CaAcIn₃O₇ (Cmm2) / ML-r²SCAN shifted to the HSE06 gap / predicted onset above band gap 0.284 eV
LiCdWF₈ (I4̄) / ML-r²SCAN+U shifted to the HSE06 gap / predicted onset above band gap 2.014 eV
Ra₂AgO₂I (R3̄m) / ML-r²SCAN shifted to the HSE06 gap / predicted onset above band gap 0.280 eV
BaAlGaH₈ (P2₁) / ML-r²SCAN shifted to the HSE06 gap / predicted onset above band gap 0.470 eV
Ag2TiSnS4 (Pmn21) / ML-r²SCAN shifted to the HSE06 gap / predicted onset above band gap 0.226 eV
Sr4PtO6 (R-3c) / ML-r²SCAN shifted to the HSE06 gap / predicted onset above band gap 0.166 eV
Mg₃InRhO₆ (R3̄c) / ML-r²SCAN shifted to the HSE06 gap / predicted onset above band gap 0.593 eV
CaAu₂F₈ (I422) / ML-r²SCAN shifted to the HSE06 gap / predicted onset above band gap 0.480 eV
Mg₆In₄Si₃Ge₃O₂₄ (Ia3̄d) / ML-r²SCAN shifted to the HSE06 gap / predicted onset above band gap 0.345 eV
La₂ZnTi₃O₁₀ (I4̄m2) / ML-r²SCAN shifted to the HSE06 gap / predicted onset above band gap 0.589 eV
K3TlO2 (Pnma) / ML-r²SCAN shifted to the HSE06 gap / predicted onset above band gap 0.088 eV
(NO)(PF₆) (nitrosonium hexafluorophosphate) (Pc) / ML-r²SCAN+rVV10 shifted to the HSE06 gap / predicted onset above band gap 0.018 eV
Fr₃As₂Br₉ (P3̄m1) / ML-r²SCAN+rVV10 shifted to the HSE06 gap / predicted onset above band gap 0.151 eV
NiAl₂TeO₆ (C2/c) / ML-r²SCAN shifted to the HSE06 gap / predicted onset above band gap 0.119 eV
FrOsF₆ (R3̄m) / ML-r²SCAN shifted to the HSE06 gap / predicted onset above band gap 0.086 eV
Sc2Te3 (P21/m) / ML-r²SCAN+rVV10 shifted to the HSE06 gap / predicted onset above band gap 0.454 eV
SrFe₅Se₇ (P2₁/m) / ML-r²SCAN+U shifted to the HSE06 gap / predicted onset above band gap 0.106 eV
Bi₂HgTi₃O₁₀ (I4̄m2) / ML-r²SCAN shifted to the HSE06 gap / predicted onset above band gap 0.678 eV
Cs₂GeI₄ (I4/mmm) / ML-r²SCAN+rVV10 shifted to the HSE06 gap / predicted onset above band gap 0.000 eV
Cs2Gd2CdMo3O14 (Cmce) / ML-r²SCAN shifted to the HSE06 gap / predicted onset above band gap 0.126 eV
KXeF7 (P213) / ML-r²SCAN shifted to the HSE06 gap+SOC / predicted onset above band gap 0.019 eV
CaAgInTe₃ (C2/m) / ML-r²SCAN+rVV10 shifted to the HSE06 gap / predicted onset above band gap 0.304 eV
Ag(BF4)2 (C2/m) / ML-r²SCAN+rVV10 shifted to the HSE06 gap / predicted onset above band gap 0.107 eV
Fr2MgNp2S6 (C2/m) / ML-r²SCAN+rVV10 shifted to the HSE06 gap / predicted onset above band gap 0.094 eV